Neural-network predictions for possibly hypothetical materials (not simulated directly):

With ML-r2SCAN, we obtain for gallium(III) sulfide (Ga2S3) (Cc, monoclinic) an electron band mass of 0.3 m₀. Calculations on RuGe13Si17P (Pm) with ML-r2SCAN yield a plasma frequency ω_p of 1.3 eV. With ML-r2SCAN, we obtain for Pt6Ge2Si (R-3, rhombohedral) an electron-phonon resistivity at 300 K of 21 μΩ·cm. Calculations on Zn15Y2Ba6Si7 (P3m1, trigonal) with ML-PBEsol yield an electron-phonon resistivity at 300 K of 81 μΩ·cm.